Within ML-r2SCAN+rVV10 with HSE06 band edges, rhombohedral cadmium cyanamide (01-12) deposited on cubic cadmium telluride (110), fit 2 is found to have a valence offset (film less substrate) of -0.55 eV.

cubic potassium selenide (111) deposited on cubic SiC₂N₄ (110) was studied in ML-r2SCAN+rVV10 with HSE06 band edges, where its valence offset (film less substrate) equals 2.36 eV.

anti-K2NiF4-type Ca₄P₂O (110) deposited on orthorhombic Bi₂MoO₆ (100) was studied in ML-r2SCAN+rVV10 with HSE06 band edges, where its valence offset (film less substrate) equals 2.62 eV.

Within ML-r2SCAN+rVV10 with HSE06 band edges, Pa-3 FeS2(100) on F-43m ZnS(110) is found to have a valence offset (film less substrate) of 0.19 eV.

Within ML-r2SCAN+rVV10 with HSE06 band edges, cubic silicon (100) deposited on rhombohedral double perovskite Ba₂BiSbO₆ (10-14) is found to have a valence offset (film less substrate) of 1.22 eV.

cubic calcium sulfide (100) deposited on hexagonal aluminum nitride (10-10) was studied in ML-r2SCAN+rVV10 with HSE06 band edges, where its valence offset (film less substrate) equals 0.51 eV.

rhombohedral KHoS₂ (0001) deposited on cubic silicon (100), fit 2 was studied in ML-r2SCAN+rVV10 with HSE06 band edges (remark: 4f levels left out), where its valence offset (film less substrate) equals -0.05 eV.

tetragonal copper gallium diselenide (110) deposited on rhombohedral germanium telluride (11-20) was studied in ML-r2SCAN+rVV10 with HSE06 band edges, where its valence offset (film less substrate) equals -0.58 eV.

Within ML-r2SCAN+rVV10 with HSE06 band edges, rhombohedral aluminum fluoride (10-14) deposited on 4H silicon carbide (11-20) is found to have a valence offset (film less substrate) of -5.47 eV.

cubic potassium bromide (110) deposited on cubic germanium (110), fit 3 was studied in ML-r2SCAN+rVV10 with HSE06 band edges, where its valence offset (film less substrate) equals -3.59 eV.

rhombohedral KNdTe₂ (10-11) deposited on B3 aluminum antimonide (110) was studied in ML-r2SCAN+rVV10 with HSE06 band edges (remark: 4f levels left out), where its valence offset (film less substrate) equals -0.53 eV.

Within ML-r2SCAN+rVV10 with HSE06 band edges, orthorhombic ruthenium diantimonide (010) deposited on cubic cadmium selenide (110) is found to have a valence offset (film less substrate) of 0.74 eV.

Within ML-r2SCAN+rVV10 with HSE06 band edges, P21/c LaTaO4(100) on P63/mmc MoTe2(0001), fit 2 is found to have a valence offset (film less substrate) of -1.81 eV.

rhombohedral calcium cyanamide (11-20) deposited on trigonal tin disulfide (0001) was studied in ML-r2SCAN+rVV10 with HSE06 band edges, where its valence offset (film less substrate) equals 1.57 eV.

Within ML-r2SCAN+rVV10 with HSE06 band edges, Pnma SrIn2O4(001) on P42/mnm ZnF2(100) is found to have a valence offset (film less substrate) of 1.95 eV.

cubic thorium dioxide (111) deposited on cubic rubidium hexachloroplatinate (111) was studied in ML-r2SCAN+rVV10 with HSE06 band edges, where its valence offset (film less substrate) equals 0.94 eV.

cubic barium sulfide (100) deposited on cubic mercuric fluoride (111) was studied in ML-r2SCAN+rVV10 with HSE06 band edges, where its valence offset (film less substrate) equals 2.06 eV.

Within ML-r2SCAN+rVV10 with HSE06 band edges, Pm-3m PbTiO3(110) on P-4m2 AlGaAs2(100) [zincblende (110)] is found to have a valence offset (film less substrate) of -2.39 eV.

Within ML-r2SCAN+rVV10 with HSE06 band edges, monoclinic copper germanium sulfide (010) deposited on rutile-type cobalt(II) fluoride (100) is found to have a valence offset (film less substrate) of 2.19 eV.

I-42d ZnSiAs2(110) on Cmcm BaCu4S3(010) was studied in ML-r2SCAN+rVV10 with HSE06 band edges, where its valence offset (film less substrate) equals -0.21 eV.

Within ML-r2SCAN+rVV10 with HSE06 band edges, Fd-3m Si(100) on I4/mmm SnF4(001) is found to have a valence offset (film less substrate) of 4.99 eV.

Pnma SrIn2O4(100) on Ibam SiS2(010) was studied in ML-r2SCAN+rVV10 with HSE06 band edges, where its valence offset (film less substrate) equals 0.87 eV.

Within ML-r2SCAN+rVV10 with HSE06 band edges, R3m MoS2(0001) on P-3m1 Mg3Sb2(10-11) is found to have a valence offset (film less substrate) of -1.23 eV.

Within ML-r2SCAN+rVV10 with HSE06 band edges, cubic calcium sulfide (100) deposited on hexagonal silver cobalt oxide (0001) is found to have a valence offset (film less substrate) of -1.46 eV.

Cmc21 Sr2Nb2O7(010) on P4mm BaTiO3(100) was studied in ML-r2SCAN+rVV10 with HSE06 band edges, where its valence offset (film less substrate) equals -0.98 eV.

orthorhombic germanium selenide (100) deposited on orthorhombic ZrGeTe₄ (010) was studied in ML-r2SCAN+rVV10 with HSE06 band edges, where its valence offset (film less substrate) equals -0.14 eV.

Within ML-r2SCAN+rVV10 with HSE06 band edges, hexagonal molybdenum ditelluride (0001) deposited on zircon-type calcium chromate (110) is found to have a valence offset (film less substrate) of 3.01 eV.

orthorhombic calcium titanate (100) deposited on cubic SiGe (110) was studied in ML-r2SCAN+rVV10 with HSE06 band edges, where its valence offset (film less substrate) equals -3.82 eV.

Within ML-r2SCAN+rVV10 with HSE06 band edges, P-3m1 SrMg2N2(0001) on Fm-3m RbBr(100) is found to have a valence offset (film less substrate) of 3.36 eV.

monoclinic PrCuS₂ (001) deposited on trigonal silica (10-10) was studied in ML-r2SCAN+rVV10 with HSE06 band edges (remark: 4f levels left out), where its valence offset (film less substrate) equals 3.99 eV.

hexagonal barium nickelate (11-20) deposited on tetragonal silver pertechnetate (001) was studied in ML-r2SCAN+rVV10 with HSE06 band edges, where its valence offset (film less substrate) equals -0.12 eV.

monoclinic arsenic telluride (001) deposited on hexagonal BaAgSb (0001) was studied in ML-r2SCAN+rVV10 with HSE06 band edges, where its valence offset (film less substrate) equals -0.89 eV.